Estimates from a network trained on simulations for real and hypothetical materials (not calculations)

Task: estimate the ML-r²SCAN result for SrRuPt (001) [P4/nmm].
Answer: work function Φ 2.08 eV

Q: What does ML-r²SCAN give for Ba3Mn7In4 (20-3) [C2/m]?
A: The work function Φ is 3.03 eV.

Task: estimate the ML-r²SCAN result for Hf10Ge13 (11-20) [R-3].
Answer: work function Φ 4.10 eV

Task: estimate the ML-GGA-PBEsol result for Zr2MgN (10-10) [P6_3/mmc].
Answer: work function Φ 3.59 eV

Q: What does ML-r2SCAN+rVV10 give for NaIn (111) [P4/mmm]?
A: The work function Φ is 3.05 eV.

Q: What does ML-r²SCAN give for Th7Be2In2Ru4Rh7 (110) [Pmc2_1]?
A: The work function Φ is 3.43 eV.

Task: estimate the ML-r²SCAN result for the (100) surface of Fe2Pt8Cu [C2/m].
Answer: work function Φ 5.07 eV

Task: estimate the ML-r²SCAN result for the (100) surface of Nb4NiSi [P4/mcc].
Answer: work function Φ 4.23 eV

Task: estimate the ML-r²SCAN result for K2CdSn (010) [Cmcm].
Answer: work function Φ 1.91 eV

Task: estimate the ML-r²SCAN result for Fe5Co2Si (001) [P4/mmm].
Answer: work function Φ 4.50 eV

Task: estimate the ML-r2SCAN+rVV10 result for the (010) surface of BaAc2GeSe2 [Pmmn].
Answer: work function Φ 2.71 eV

Task: estimate the ML-r2SCAN+rVV10 result for the (101) surface of Ti2RbNiAs2 [P21/m].
Answer: work function Φ 2.75 eV